Approximate values from a learned model.

When LiBaAl₃N₄ (P4₂/m) (temperature: 300) is calculated with ML-r2SCAN, the average LTC at 300 K excluding isotope scattering, from r2SCAN Boltzmann transport calculations is 9.1 W/m·K.
When Mg₃NiO₄ (Pm3̄m) (at 300 K) is calculated with ML-r2SCAN, the lattice thermal conductivity without isotope scattering is 43 W/m·K.
When Ca₂HfO₄ (Pbca) (at 300 K) is calculated with ML-r2SCAN, the lattice thermal conductivity without isotope scattering is 5.1 W/m·K.
We ran ML-r2SCAN+rVV10 on Th₁₀Te₁₅Se₃O₂ (C2) and found that its average LTC at 300 K excluding isotope scattering, from r2SCAN Boltzmann transport calculations is 1.07 W/m·K.